Predictions of a model fitted to DFT for possibly hypothetical materials (not simulated directly).

[ML-r²SCAN] LuHfF₇ in P2₁/c: static εr = 7.1
[ML-r²SCAN] RaPdF₆ in R-3: static εr = 6.9
[ML-r²SCAN and HSE06] Li4U2BeSiO11 in R-3: static εr = 10.5
[ML-r²SCAN] Ca₂Mg₅In₂As₂P₄ in P-4: static εr = 18.4
[ML-r²SCAN] MgTiF₆ in I-4m2: static εr = 6.8
[ML-r²SCAN] CaAlBO₄ in P2₁: static εr = 8.2
[ML-r²SCAN] KBaBi in R3: static εr = 13.8
[ML-r²SCAN] K₃CrO₃(PO₄) in C2/m: static εr = 6.6
[ML-r²SCAN and r²SCAN+rVV10] PdGeS₄ in C2/m: static εr = 17.0
[ML-r²SCAN] Sr2MgMoS6 in P21/c: static εr = 39.0
[ML-r²SCAN+U and HSE06] Ca₃Mn₂O₇ in I4/mmm: static εr = 30.8
[ML-r²SCAN] KTaO₃ in Fd-3m: static εr = 81
[ML-r²SCAN] CaEr₂O₄ in I4₁: static εr = 17.0
[ML-r²SCANh] Ca₆GeO₈ in Pna2₁: static εr = 11.2
[ML-HSEsol] Ca₂Hf₃O₈ in C2/m: static εr = 14.6
[ML-r²SCAN] RaB₅O₇F₃ in P422: static εr = 5.12